amorphous Ta–Si (84 at.% Ta and 16 at.% Si); ML-r²SCAN (remark: a learned potential made the glass; the modulus is about 15% above a fully relaxed glass's); Young's modulus 171 GPa